Crystal	Method	Mass per unit volume [g cm⁻³]
amorphous Al65Mg17Sb10Ti8 oxide	an ML model of a learned potential	3.30
amorphous Ga<sub>0.04</sub>Si<sub>0.1</sub>As<sub>0.18</sub>Te<sub>0.28</sub>Se<sub>0.4</sub>	an ML model of a learned potential	4.41
amorphous Ga31Si17Te43S9	an ML model of a learned potential	4.46
amorphous Sb58Al42 oxide	an ML model of a learned potential	4.06
amorphous Si<sub>0.52</sub>Y<sub>0.29</sub>Al<sub>0.1</sub>Ti<sub>0.09</sub>O<sub>1.805</sub>	an ML model of a learned potential	3.27
amorphous Ge<sub>0.17</sub>As<sub>0.13</sub>Te<sub>0.7</sub>	an ML model of a learned potential	5.33
amorphous As<sub>0.04</sub>Sb<sub>0.16</sub>Se<sub>0.8</sub>	an ML model of a learned potential	4.64
90.7SiO2–5.5Al2O3–3.8La2O3 glass (mol%)	an ML model of a learned potential	2.50
amorphous Si76Sr24 oxynitride with 29% N	an ML model of a learned potential	3.09
amorphous Ga<sub>0.04</sub>Si<sub>0.24</sub>Te<sub>0.72</sub>	an ML model of a learned potential	4.56
amorphous Ga<sub>0.2</sub>Ge<sub>0.35</sub>S<sub>0.45</sub>	an ML model of a learned potential	3.75
amorphous Ge<sub>0.26</sub>Sb<sub>0.19</sub>Te<sub>0.21</sub>Se<sub>0.34</sub>	an ML model of a learned potential	5.14
amorphous Ga<sub>0.05</sub>Sb<sub>0.43</sub>Te<sub>0.52</sub>	an ML model of a learned potential	5.95
amorphous Al<sub>0.54</sub>Si<sub>0.35</sub>Y<sub>0.11</sub>O<sub>1.675</sub>	an ML model of a learned potential	2.91
amorphous Si<sub>0.56</sub>Ta<sub>0.44</sub>O<sub>2.22</sub>	an ML model of a learned potential	4.25
amorphous Ge<sub>0.11</sub>Se<sub>0.89</sub>	an ML model of a learned potential	4.01